Estimated by a model fitted to DFT

1. alpha-aluminium oxide, scandium-carbon pair (Sc_{Al}–C_{i}): ML-hybrid DFT (HSE06) (remark: shallow levels aren't counted) (+4/+2) thermodynamic transition level above the valence band edge 2.06 eV
2. 4H-SiC (space group P63mc), Mg on Si's site next to interstitial N: ML-estimated hybrid DFT (HSE06) (remark: shallow levels aren't counted) (+1/0) thermodynamic transition level above the valence band edge 0.57 eV
3. monoclinic ordered Hf0.5Zr0.5O2 (space group Pc, monoclinic), tantalum-sodium pair (Ta_{Hf}–Na_{i}), ordered alloy structure: estimated hybrid DFT (HSE06) (remark: shallow levels aren't counted) (-2/-3) thermodynamic transition level above the valence band edge 5.36 eV
4. SnO (space group P4/nmm), Mo migration by the interstitial mechanism, tetragonal, charge +1: estimated hybrid DFT (HSE06) migration barrier 1.03 eV
5. monoclinic gallia, calcium-strontium pair (Ca_{Ga}–Sr_{Ga}): ML-predicted hybrid DFT (HSE06) binding energy for Ca_{Ga}[-1] + Sr_{Ga}[-1] → (Ca_{Ga}-Sr_{Ga})[-2] (positive if bound) -0.37 eV
6. BN (space group F-43m), Fe on B's site next to Lu on B's site: estimated hybrid DFT (HSE06) (remark: shallow levels aren't counted) (+2/+1) thermodynamic transition level below the conduction band edge 5.56 eV
7. wurtzite zinc(II) oxide, arsenic-hydrogen pair (As_{O}–H_{i}): surrogate hybrid DFT (HSE06) binding energy for As_{O}[+1] + H_{i}[+1] → (As_{O}-H_{i})[+2] (positive if bound) -0.2 eV
8. 2H-molybdenum(IV) sulfide (space group P63/mmc, hexagonal), tellurium-vacancy pair (Te_{S}–Va_{S}): estimated hybrid DFT (HSE06) binding energy for Te_{S}[0] + Va_{S}[-2] → (Te_{S}-Va_{S})[-2] (positive if bound) 0.35 eV
9. polar orthorhombic hafnium dioxide (space group Pca21, orthorhombic), indium-silicon pair (In_{Hf}–Si_{Hf}): estimated hybrid DFT (HSE06) binding energy for In_{Hf}[-1] + Si_{Hf}[0] → (In_{Hf}-Si_{Hf})[-1] (positive if bound) 0.33 eV
10. diamond (carbon), arsenic-iron pair (As_{C}–Fe_{C}): ML-estimated hybrid DFT (HSE06) (remark: shallow levels aren't counted) acceptor ionization energy (0/-1) 4.04 eV
11. diamond-cubic Ge (space group Fd-3m), C on Ge's site next to interstitial K: surrogate hybrid DFT (HSE06) binding energy for neutral pair from neutral constituents (positive if bound) -0.05 eV
12. zinc blende ZnTe, molybdenum-hydrogen pair (Mo_{Zn}–H_{i}): ML-hybrid DFT (HSE06) binding energy for Mo_{Zn}[0] + H_{i}[+1] → (Mo_{Zn}-H_{i})[+1] (positive if bound) 0.38 eV